Estimated by a model fitted to DFT

3C-SiC, one Li atom in an interstitial position with a vacancy left by a missing C atom as its nearest neighbour / ML-HSE06 (remark: shallow levels aren't counted) / thermodynamic charge transition level (+1/0) from the valence band: 1.93 eV
monoclinic HfO2 (P21/c), Ta on Hf's site next to interstitial Co / ML-HSE06 (remark: shallow levels aren't counted) / position of the +1/0 level above the VBM: 4.29 eV
diamond cubic Si (Fd-3m), nearest-neighbor pair of W in place of one Si atom and a Te atom occupying a Si site / ML-predicted HSE06 (remark: shallow levels aren't counted) / transition level for +1/0 relative to the VBM: 0.97 eV
θ-Al2O3, interstitial C in the first coordination shell of the Si_Al substitutional defect / ML-HSE06 (remark: shallow levels aren't counted) / +1/0 ionization level above the VBM: 4.06 eV
wurtzite AlN (P63mc), single Cr interstitial in the first coordination shell of Li on the Al sublattice / ML-estimated HSE06 (remark: shallow levels aren't counted) / position of the +1/0 level above the VBM: 1.34 eV
alpha-quartz SiO2 (P3221), Ge_Si-Y_Si complex / ML-estimated HSE06 (remark: shallow levels aren't counted) / transition level above valence band (+1/0): 0.97 eV